Learned estimates of DFT results (not calculations).

Q: What does ML-r2SCAN give for Al and Te on each other's sites in Te3Al (I4/mcm) (charge: 0)?
A: The energy cost of swapping two nearby atoms is 2.2 eV.

Q: What does ML-r2SCAN give for a (100) slab of Zr5In2Co20Sn3 (P-4)?
A: The surface energy σ is 1.9 J/m².

Task: estimate the ML-r2SCAN with hybrid band edges result for the silicon/Ti0.7Si0.3O2 interface (remark: a learned potential made the glass; this method failed a lab check).
Answer: conduction band offset (CBO, Ti0.7Si0.3O2 relative to Si) 0.5 eV

Task: estimate the ML-r2SCAN+rVV10 result for the silver(111)/beryllium oxide (11−20) interface (remark: this method failed a lab check).
Answer: work of separation 0.5 J/m²

Q: What does ML-HSE06+SOC give for the In0.375Al0.625As0.625P0.375/Al0.75Ga0.25As0.375Sb0.625 heterojunction grown on InP(001) (remark: this method failed a lab check)?
A: The CBO (Al0.75Ga0.25As0.375Sb0.625 − In0.375Al0.625As0.625P0.375) is 0.3 eV.

Task: estimate the ML-HSE06 result for NaCdBS3 (Cc).
Answer: predicted E_gap 3.6 eV

Q: What does ML-HSE06 give for InAl7Ge8O28 (P1)?
A: The formation energy is -2.3 eV/atom.

Q: What does ML-HSE06 give for LuScMnO4 (Cmcm)?
A: The high-frequency dielectric constant ε_∞ is 3.9.